- K3Y2PuS6 [C2/m], (10-1) surface, from the bulk band edges: ML-r2SCAN+rVV10 E_vac − E_VBM 3.9 eV
- GeSiS4 [I-4], Sb on Ge's site: ML-HSE (remark: further charges may be stable) donor level (+/0) above Ev 1.9 eV
- (211)-oriented Rh5RuZr2B surface [I4mm]: ML-GGA-PBEsol surface formation energy 2.7 J m⁻²
- (110)-oriented aluminium difluoride surface [P42/mnm]: ML-r²SCAN surface formation energy 0.3 J m⁻²
- AuCs3Te2 [Pmn21]: ML-r²SCAN modulus of rigidity (G) 4.3 GPa
- Y3SrS4 [Cmmm]: ML-r²SCAN modulus of rigidity (G) 50 GPa
- InP(110)/LaVO4(010) (C2/c) stack: ML-r2SCAN+rVV10 (remark: this method failed a lab check) work of separation per unit area 0.6 J m⁻²
- Ag2LiSbTeS3 [P21/c]: ML-r²SCAN bulk modulus 31 GPa
- MgCdZn2Se4 [I-42m], (102) surface: ML-r²SCAN E_vac − E_VBM 6.1 eV
- (121)-oriented RuZrHf surface [Imma]: ML-r²SCAN vacuum work function 3.8 eV
- Hf(0001)/Ca(110) stack, coincidence cell 4: ML-r2SCAN+rVV10 (remark: this method failed a lab check) work of separation per unit area 1.9 J m⁻²
- amorphous Hf-Al-Zr-O (cation ratio Hf:Al:Zr = 37:37:26): ML-r2SCAN+rVV10 (remark: a learned potential made the glass) mass density 6.5 g/cc
- PbAs2O6 [P21/m], Pb(As): ML-r2SCAN with HSE06 band edges (remark: further charges may be stable) donor level (+/0) above Ev 0.9 eV
- AlxGa1−xAs (x = 0.125)–In0.375Al0.3125Ga0.3125P heterointerface on a (001) In0.6875Ga0.3125P substrate: ML-HSE06 + spin-orbit coupling (remark: this method failed a lab check) conduction-band edge of In0.375Al0.3125Ga0.3125P above that of Al0.125Ga0.875As 0.2 eV
- Ga5Rh6Sn [Cmmm]: ML-r²SCAN bulk modulus 202 GPa
- (041)-oriented Cu2Pt5Si surface [Pbam]: ML-r²SCAN vacuum work function 5.3 eV